Estimates for ideal, clean interfaces

At the estimated r2SCAN+rVV10 level, In(001) grown on AgCd2GaS4(010) (remark: this method failed a lab check: work of separation) shows a work of separation (WoS) of 0.6 J/m2.
At the estimated r2SCAN+rVV10 level, MoGe2(101) grown on TiTe2(0001) shows a work of separation (WoS) of 0.9 J/m2.
At the estimated r2SCAN+rVV10 level, ScGe(111) grown on Pt2Si(112) shows a work of separation (WoS) of 2.5 J/m2.
At the estimated r2SCAN+rVV10 level, P6/mmm LaZn5(0001) on Imm2 SrSi6N8(010) (remark: this method failed a lab check: work of separation) shows a work of separation (WoS) of 1.9 J/m2.
At the estimated r2SCAN+rVV10 level, Li(110) bonded to HfSi2(101) (remark: this method has passed no lab check, and failed one on pairs that react) shows an interfacial cleavage energy of 2 J/m2.
According to estimated r2SCAN+rVV10, I4/m Nb5Se4(110) on Pnnm CaCl2(010) (remark: this method failed a lab check: work of separation) has a work of separation (WoS) of 0.4 J/m2.
According to estimated r2SCAN+rVV10, LaNi2(111) grown on Ti2GaN(0001) has a work of separation (WoS) of 3 J/m2.
At the estimated r2SCAN+rVV10 level, R32 Ni3Se2(10-11) on Fd-3m ZnCr2O4(100) (remark: this method failed a lab check: work of separation) shows a work of separation (WoS) of 1.3 J/m2.
According to estimated r2SCAN+rVV10, cubic La(111) grown on ScGe(111) has a work of separation (WoS) of 2 J/m2.
According to estimated r2SCAN+rVV10, I4/mcm CoSn2(110) on Im-3m Fe(111) has a work of separation (WoS) of 3.3 J/m2.
According to estimated r2SCAN+rVV10, LaN(100) grown on BaZrO3(110) has a work of separation (WoS) of 0.7 J/m2.
According to estimated r2SCAN+rVV10, Mg2Sn(110) grown on GaAs(110) has a work of separation (WoS) of 0.8 J/m2.
At the estimated r2SCAN+rVV10 level, P63mc Ru7B3(10-10) on P63/mmc Co(10-11) shows a work of separation (WoS) of 4.7 J/m2.
According to estimated r2SCAN+rVV10, tetragonal YSi2(001) grown on CdSnP2(100) (remark: this method failed a lab check: work of separation) has a work of separation (WoS) of 1.2 J/m2.
According to estimated r2SCAN+rVV10, hexagonal Co(10-11) grown on Mo2C(111) has a work of separation (WoS) of 3.9 J/m2.
At the estimated r2SCAN+rVV10 level, Fd-3m ZrW2(111) on Pm-3m ErMg(110) shows a work of separation (WoS) of 3.5 J/m2.
According to estimated r2SCAN+rVV10, ThTe(110) grown on PtSe2(0001) has a work of separation (WoS) of 1.3 J/m2.
At the estimated r2SCAN+rVV10 level, Sb(01-15) grown on Ag2F(01-11) shows a work of separation (WoS) of 0.8 J/m2.
According to estimated r2SCAN+rVV10, RuAl(110) on Ti-ended Ti3SiC2(0001) (312 MAX structure) (remark: this method has passed no lab check, and failed one on pairs that react) has an interfacial cleavage energy of 4.9 J/m2.
At the estimated r2SCAN+rVV10 level, LaB6(111) grown on CoAl2O4(111) (remark: this method failed a lab check: work of separation) shows a work of separation (WoS) of 1.3 J/m2.
According to estimated r2SCAN+rVV10, Fm-3m KCl(100) on Fm-3m AgCl(100) has a work of separation (WoS) of 0.4 J/m2.
According to estimated r2SCAN+rVV10, SnF3(100) grown on MgBe2N2(0001) has a work of separation (WoS) of 0.6 J/m2.
According to estimated r2SCAN+rVV10, Ta(110) grown on La2Pd2O5(111) (remark: this method failed a lab check: work of separation) has a work of separation (WoS) of 4.1 J/m2.
At the estimated r2SCAN+rVV10 level, Cr2AlC(0001) grown on Si(111) (remark: this method failed a lab check: work of separation) shows a work of separation (WoS) of 3.9 J/m2.